# ML estimates for real and hypothetical materials (not first-principles results)

monoclinic K₉Cr₂MoN₉ (P2₁/c); ML-r2SCAN; electron effective mass: 3.9 mₑ
triclinic CsYSiO₄ (P1); ML-HSE06 with spin-orbit coupling where it matters, over all directions; electron effective mass: 0.50 mₑ
monoclinic In₅O₅(OH)Cl₄ (P2₁/m); ML-r2SCAN+rVV10; electron effective mass: 0.33 mₑ
Fr2BaO2 (P-1); ML-r2SCAN; electron effective mass: 0.38 mₑ
triclinic Cs₈La₁₀N₂S₁₇ (P-1); ML-r2SCAN; electron effective mass: 3.1 mₑ
monoclinic Fr₂RuB₄O₉ (C2); ML-r2SCAN; electron effective mass: 10.0 mₑ
WB2S4 (P-3m1); ML-r2SCAN+rVV10; electron effective mass: 0.55 mₑ
tetragonal Zn₂SnSiN₄ (I4/m); ML-r2SCAN, without spin-orbit coupling, over all directions; electron effective mass: 0.254 mₑ
triclinic C₁₀H₁₁NO₄Se (P-1); ML-r2SCAN+rVV10; electron effective mass: 5.1 mₑ
Sr3CaMn2Ti2O12 (C2/m); ML-r2SCAN+U; electron effective mass: 0.51 mₑ
triclinic C₁₈H₁₅Cl₃PSb (P-1); ML-r2SCAN+rVV10; electron effective mass: 4.4 mₑ
orthorhombic Ag₂CdGeSe₄ (Pca2₁); ML-r2SCAN, without spin-orbit coupling, over all directions; electron effective mass: 0.100 mₑ
trigonal Zn₇AgHg₃BiBr₂₄ (P-31c); ML-r2SCAN+rVV10; electron effective mass: 0.51 mₑ
monoclinic RbYNb₂O₇ (P2₁/c); ML-r2SCAN; electron effective mass: 1.63 mₑ
triclinic Y₅Ta₂NbO₁₄ (P1); ML-r2SCAN; electron effective mass: 7.1 mₑ
Ba2Sr(TaO4)2 (C2/m); ML-r2SCAN; electron effective mass: 0.98 mₑ
monoclinic Cs₂VAs₂S (C2/m); ML-r2SCAN+rVV10; electron effective mass: 1.62 mₑ
Ge5H8S4O6 (P-1); ML-r2SCAN+rVV10; electron effective mass: 1.26 mₑ
tetragonal Ca₄MgNi₅Te₂O₁₆ (I4/m); ML-r2SCAN+U; electron effective mass: 0.51 mₑ
monoclinic C₅H₁₁CoNO₆ (Cc); ML-r2SCAN+U+rVV10; electron effective mass: 30 mₑ
monoclinic Mg₁₀Al₆Au₄O₂₅ (P2₁/c); ML-r2SCAN; electron effective mass: 1.49 mₑ
monoclinic Cu₂AuF₆ (C2/c); ML-r2SCAN; electron effective mass: 8.7 mₑ
tetragonal Sr₂CrO₅ (I4mm); ML-r2SCAN; electron effective mass: 7.1 mₑ
tetragonal Cs₂MnGe₂Se₆ (I4/mcm); ML-r2SCAN+rVV10; electron effective mass: 0.83 mₑ